melt-quenched amorphous Zn-In-Si-O (cation ratio Zn:In:Si = 69:28:3) | ML-r2SCAN+rVV10 (remark: a learned potential made the glass) | volumetric mass density 5.92 g cm⁻³
ordered Cd0.5Zn0.5S [P3m1] | ML-r²SCAN | formation energy -0.87 eV per atom